# Estimates from a network trained on simulations for materials that may not exist (not first-principles results)

We ran ML-r2SCAN+U on the SrMoSiO5 (110) surface (C2/c, No. 15) (from the bulk band edges) and found that its VBM depth below vacuum is 4.6 eV.

We ran ML-r2SCAN+U+rVV10 on the MgFeBr4 (100) surface (C2/m, No. 12) (from the bulk band edges) and found that its VBM depth below vacuum is 6.7 eV.

We ran ML-r2SCAN+U on the Nd2Hf2O7 pyrochlore (311) surface (from the bulk band edges) (remark: 4f levels left out) and found that its VBM depth below vacuum is 5.5 eV.

When the CaH3IO6 (10-14) surface (R3, No. 146) (from the bulk band edges) is calculated with ML-HSE06 hybrid DFT, the VBM depth below vacuum is 8.0 eV.

We ran ML-HSE06 hybrid DFT on the LiBaBO3 (100) surface (P2_1/c, No. 14) (from the bulk band edges) and found that its VBM depth below vacuum is 6.2 eV.

We ran ML-HSE06 hybrid DFT on the Zn2P2S7 (30-1) surface (C2, No. 5) (from the bulk band edges) and found that its VBM depth below vacuum is 6.9 eV.

We ran ML-HSE06 hybrid DFT on the Na2Ca2Si5O13 (212) surface (P-1, No. 2) (from the bulk band edges) and found that its VBM depth below vacuum is 7.7 eV.

When the (0001) surface of Nb3Tl2AgO9 (P3) (from the bulk band edges) is calculated with ML-HSE06 hybrid DFT, the VBM depth below vacuum is 5.7 eV.

When the Ag3VSe2S2 (010) surface (Cmm2, No. 35) (from the bulk band edges) is calculated with ML-HSE06 hybrid DFT, the VBM depth below vacuum is 5.6 eV.

When the InAl4P5 (100) surface (Imm2, No. 44) (from the bulk band edges) is calculated with ML-r2SCAN+rVV10, the VBM depth below vacuum is 5.8 eV.

When the C2H6CdO6 (011) surface (P2_1/c, No. 14) (from the bulk band edges) is calculated with ML-r2SCAN meta-GGA, the VBM depth below vacuum is 7.1 eV.

We ran ML-r2SCAN meta-GGA on the spinel CdSc2S4 (110) surface (from the bulk band edges) and found that its VBM depth below vacuum is 6.1 eV.